{"formula": "CoNi4B", "sg": "P6/mmm", "xc": "ML-r²SCAN", "lowest plasmon energy [eV]": 15.2}
{"formula": "La15Al45Ru2Pt12Rh", "sg": "Pmmm", "xc": "ML-r²SCAN", "lowest plasmon energy [eV]": 14.2}
{"formula": "Tb₄Mn₈Cu₂₇Ag₉", "sg": "P4₂/mmc", "xc": "ML-r²SCAN", "lowest plasmon energy [eV]": 11.0}
{"formula": "ZrV₆Al₆", "sg": "P6/mmm", "xc": "ML-r²SCAN", "lowest plasmon energy [eV]": 18.1}
{"formula": "YbPtW₄", "sg": "Cmcm", "xc": "ML-r²SCAN", "lowest plasmon energy [eV]": 17.9}
{"formula": "Ti₅VPd₄", "sg": "P4/mmm", "xc": "ML-r²SCAN", "lowest plasmon energy [eV]": 11.0}
{"formula": "CaYNi₂Ge₂", "sg": "P3̄m1", "xc": "ML-r²SCAN", "lowest plasmon energy [eV]": 14.2}
{"formula": "Y₄TeSe₂", "sg": "R3̄m", "xc": "ML-r2SCAN+rVV10", "lowest plasmon energy [eV]": 15.4}
{"formula": "YAgGa", "sg": "Imm2", "xc": "ML-r²SCAN", "lowest plasmon energy [eV]": 12.7}
{"formula": "Sr₂Ni₂Ga₃", "sg": "R3̄m", "xc": "ML-r²SCAN", "lowest plasmon energy [eV]": 12.2}
{"formula": "WMoNiSi₃", "sg": "C2/m", "xc": "ML-r²SCAN", "lowest plasmon energy [eV]": 22.4}
{"formula": "Ba₅Zr₃Ti₂Sb₁₀", "sg": "P1", "xc": "ML-r2SCAN+rVV10", "lowest plasmon energy [eV]": 12.8}
{"formula": "LaMg₃Al₂", "sg": "Immm", "xc": "ML-r²SCAN", "lowest plasmon energy [eV]": 12.1}
{"formula": "CuMgSn₂S₄", "sg": "I4̄m2", "xc": "ML-r2SCAN+rVV10", "lowest plasmon energy [eV]": 6.7}
{"formula": "TiPt₃Rh", "sg": "P4/nmm", "xc": "ML-r²SCAN", "lowest plasmon energy [eV]": 15.9}
{"formula": "Mg₉Zr₂Al₁₀In₃Rh", "sg": "C2/m", "xc": "ML-r²SCAN", "lowest plasmon energy [eV]": 13.8}
{"formula": "Ba₃Ir₃Ga", "sg": "Cmcm", "xc": "ML-r²SCAN", "lowest plasmon energy [eV]": 10.0}
{"formula": "Y₂₀In₃Ga₂Te₁₀", "sg": "R3m", "xc": "ML-r²SCAN", "lowest plasmon energy [eV]": 15.0}
{"formula": "Zn₃Mn₃Sn₂Si", "sg": "P6̄2m", "xc": "ML-r²SCAN", "lowest plasmon energy [eV]": 15.2}
{"formula": "CoGe₂Pt", "sg": "Cmcm", "xc": "ML-r²SCAN", "lowest plasmon energy [eV]": 19.4}
{"formula": "Pd₅As₃", "sg": "C2", "xc": "ML-r²SCAN", "lowest plasmon energy [eV]": 16.6}
{"formula": "Ag2ZnPd3Ga4", "sg": "P-4m2", "xc": "ML-r²SCAN", "lowest plasmon energy [eV]": 12.8}
{"formula": "LaSc₂Ag₄Al", "sg": "R3̄m", "xc": "ML-r²SCAN", "lowest plasmon energy [eV]": 11.3}
{"formula": "GaNi₃MoPt₈", "sg": "Pm3̄m", "xc": "ML-r²SCAN", "lowest plasmon energy [eV]": 21.8}
{"formula": "Sr₂Cu₂In", "sg": "Cmmm", "xc": "ML-r²SCAN", "lowest plasmon energy [eV]": 9.8}
{"formula": "Ba6Au5In", "sg": "Immm", "xc": "ML-r²SCAN", "lowest plasmon energy [eV]": 8.6}
{"formula": "Ge3HfIn4", "sg": "I4/mmm", "xc": "ML-r²SCAN", "lowest plasmon energy [eV]": 13.6}
{"formula": "PrNi₂Ti₂", "sg": "I4/mmm", "xc": "ML-r²SCAN", "lowest plasmon energy [eV]": 13.5}
{"formula": "AuMg₄Rh", "sg": "Pmma", "xc": "ML-r²SCAN", "lowest plasmon energy [eV]": 11.0}
{"formula": "U2Co3Ge", "sg": "P63/mmc", "xc": "ML-r²SCAN", "lowest plasmon energy [eV]": 17.5}
{"formula": "Nb14ZnIr", "sg": "P4/mmm", "xc": "ML-r²SCAN", "lowest plasmon energy [eV]": 13.0}
{"formula": "Zn4Th3Ge2", "sg": "P-1", "xc": "ML-r²SCAN", "lowest plasmon energy [eV]": 14.1}